About these data: all values are estimated by a machine-learned model of the named method and are neither calculated nor measured. Some random noise has been added.

Checked the ML-estimated HSE06 neutral binding energy (referenced to the two isolated neutral defects, positive if pairing is favoured) for an adsorbed Sc atom with an added Au atom on top of the layer as its nearest neighbour in monolayer WSe2 and got about 3.6 eV.
What does ML-estimated HSE06 give for the binding energy (separated minus paired, all defects neutral) of Sr occupying one Cd site and a single Li atom replacing Cd in adjacent positions in the CdTe (F-43m) lattice? 0.37 eV.
With exchange and correlation described by ML-estimated HSE06, the pair dissociation energy (energy needed to split the neutral pair into isolated neutral defects) for a complex of Pd on the B sublattice and Cr at an interstitial site at nearest-neighbour separation in cubic BN is 2.5 eV.
The ML-estimated HSE06 neutral-pair binding energy (positive when the pair is more stable than its separate neutral parts) for S substituting for N and Au substituting for Al on neighbouring sites in AlN (P63mc) is 4.7 eV.
The predicted pair binding energy (neutral charge states, negative if unbound) for one Ti atom in place of a host Zr atom immediately neighbouring a single Bi atom replacing O in ZrO2, using ML-estimated HSE06, is 0.7 eV.
[ML-estimated HSE06] The pair stabilization energy (energy saved by combining two neutral defects into a neutral complex) for a defect pair in bulk 2H-MoS2 with a single Br atom replacing S next to the H_i defect is 0.36 eV.
When ZnS with a single Br atom replacing S sitting right next to substitutional Se on the S site is treated with ML-estimated HSE06, the neutral-pair binding energy is about 0.47 eV.
The binding energy (cost of moving the two defects far apart, all species neutral) for bixbyite Y2O3 with Na at an interstitial site sitting right next to one Li atom in an interstitial position, according to ML-estimated HSE06, is 0.5 eV.
Within the ML-estimated HSE06 approximation, the pair binding energy for the nearest-neighbour configuration of a single C interstitial and an interstitial B atom in wurtzite GaN (remark: all defects neutral) takes the value 3.1 eV.
Entry for substitutional O on the S site with interstitial Cl as its nearest neighbour in MoS2 (P63/mmc): ML-estimated HSE06 pair stabilization energy (energy saved by combining two neutral defects into a neutral complex) = 1.1 eV.
The neutral-pair binding energy obtained with ML-estimated HSE06 for a single Ru interstitial immediately neighbouring an extra Sc atom between lattice sites in AlN (P63mc) is 1.4 eV.
